Surrogate-model predictions for known or invented materials (not calculations):

We ran ML-r2SCAN+rVV10 on amorphous As41Sb17Ge11Te31 (remark: a learned potential made the glass) and found that its Young's modulus E is 25.7 GPa.